Surrogate-model predictions

formula & theory & remark & work of separation [J/m²] \\
\hline
Pnnm OsSb2(010) on I41/amd HfSiO4(110) & ML-estimated r2SCAN+rVV10 & - & 0.3 \\
film of Ni3Sn4 (100) on cubic La (100) & ML-estimated r2SCAN+rVV10 & - & 2.89 \\
Zn (0001) deposited on Zr-terminated ZrB2 (0001) & ML-estimated r2SCAN+rVV10 & this method has passed no lab check, and failed one on pairs that react & 3.2 \\
film of ZrGe2 (010) on NaMgF3 (101) & ML-estimated r2SCAN+rVV10 & this method failed a lab check: work of separation & 1.08 \\
film of Pd16S7 (110) on Cr (110) & ML-estimated r2SCAN+rVV10 & - & 3.93 \\
film of ScGe (111) on Na3AgO2 (001) & ML-estimated r2SCAN+rVV10 & this method failed a lab check: work of separation & 0.72 \\
Ta (110) deposited on Li2O (110) & ML-estimated r2SCAN+rVV10 & this method failed a lab check: a work of adhesion's change between two substrates & 2.05 \\
film of WC (10-10) on Sr3BiN (110) & ML-estimated r2SCAN+rVV10 & this method failed a lab check: work of separation & 1.37 \\
film of BaO2 (110) on tetragonal GeO2 (100) & ML-estimated r2SCAN+rVV10 & - & 0.59 \\
film of YbPd (110) on Dy (10-11) & ML-estimated r2SCAN+rVV10 & - & 2.01 \\
film of Ta (110) on V6Si5 (011) & ML-estimated r2SCAN+rVV10 & - & 4.31 \\
P4/mmm TiAl(101) on Fm-3m HfN(100) & ML-estimated r2SCAN+rVV10 & - & 2.4 \\
film of TiSe (10-10) on HfTe2 (0001) & ML-estimated r2SCAN+rVV10 & - & 0.31 \\
film of NiSi2 (111) on RuO2 (110) & ML-estimated r2SCAN+rVV10 & - & 2.55 \\
Fd-3m YNi2(110) on P-62m NaO(10-10) & ML-estimated r2SCAN+rVV10 & this method failed a lab check: work of separation & 2.91 \\
Pm-3m ScRh3(111) on Fm-3m Pd(110) & ML-estimated r2SCAN+rVV10 & - & 3.71 \\